# Approximate values from a learned model

At the ML-r²SCAN level, trigonal W6Hg2ZnS18 (P312) shows an electronic contribution to the dielectric constant of 7.75.